Task: estimate the ML-HSE06 hybrid DFT result for monoclinic NaFe(SO$_{4}$)$_{2}$ (sodium ferric sulfate) (space group C2/m).
Answer: clamped-ion dielectric permittivity ε(∞) 2.82

Task: estimate the ML-r2SCAN meta-GGA result for triclinic YAsS$_{4}$ (space group P$\bar{1}$).
Answer: high-frequency dielectric constant ε$_{∞}$ (r2SCAN) 5.17

Task: estimate the ML-HSE06 hybrid DFT result for cubic YInF$_{6}$ (space group Fm$\bar{3}$m).
Answer: clamped-ion dielectric permittivity ε(∞) 1.89

Q: What does ML-r2SCAN meta-GGA give for monoclinic ordered Hf$_{0.75}$Ti$_{0.25}$O$_{2}$ (space group P2$_{1}$)?
A: The high-frequency dielectric constant ε$_{∞}$ (r2SCAN) is 5.07.

Q: What does ML-r2SCAN meta-GGA give for triclinic BaAl$_{2}$Se$_{4}$ (space group P1)?
A: The high-frequency dielectric constant ε$_{∞}$ (r2SCAN) is 4.90.

Q: What does ML-r2SCAN meta-GGA give for trigonal LiAlS$_{2}$ (lithium aluminum disulfide) (space group P3m1)?
A: The clamped-ion dielectric permittivity ε(∞) is 4.70.

Q: What does ML-r2SCAN meta-GGA give for triclinic TeMoO$_{6}$ (space group P1)?
A: The high-frequency dielectric constant ε$_{∞}$ (r2SCAN) is 5.30.

Q: What does ML-r2SCAN meta-GGA give for Pr$_{3}$Ga$_{5}$O$_{12}$ garnet?
A: The high-frequency dielectric constant ε$_{∞}$ (r2SCAN) is 3.96.

Q: What does ML-r2SCAN meta-GGA give for rhombohedral GaRhO$_{3}$ (space group R$\bar{3}$)?
A: The clamped-ion dielectric permittivity ε(∞) is 6.84.

Q: What does ML-r2SCAN meta-GGA give for triclinic TaTiO$_{2}$I$_{4}$ (space group P1)?
A: The high-frequency dielectric constant ε$_{∞}$ (r2SCAN) is 5.78.

Task: estimate the ML-r2SCAN meta-GGA result for monoclinic BaSe$_{2}$O$_{5}$ (barium pyroselenite) (space group P2$_{1}$/c).
Answer: clamped-ion dielectric permittivity ε(∞) 3.30

Task: estimate the ML-r2SCAN meta-GGA result for trigonal Li$_{2}$TeO$_{3}$ (lithium tellurite) (space group P$\bar{3}$).
Answer: high-frequency dielectric constant ε$_{∞}$ (r2SCAN) 3.02